Surrogate-model predictions

We ran surrogate r2SCAN+rVV10 on NiMnSb(110) on Al(100) and found that its work per unit area to separate the interface into two free surfaces is 2.19 J m-2.
When MnPd(101) on WC(101̄0) is calculated with surrogate r2SCAN+rVV10, the work per unit area to separate the interface into two free surfaces is 3.24 J m-2.
We ran surrogate r2SCAN+rVV10 on Tm(0001) on rhombohedral LaAlO₃(101̄1) (remark: this method failed a lab check: work of separation) and found that its work per unit area to separate the interface into two free surfaces is 2.29 J m-2.
When Cmcm CaAg(010) on R-3m MoB2(10-14) is calculated with surrogate r2SCAN+rVV10, the work per unit area to separate the interface into two free surfaces is 2.01 J m-2.